ML-DFT-r2SCAN predicts that Ce3(BO3)Te3 in P-1, no. 2 has a me* of 1.37 m₀. ML-r2SCAN+rVV10 predicts that NaYZnCl6 in P-31c, no. 163 has an effective hole mass of 4.9 m₀.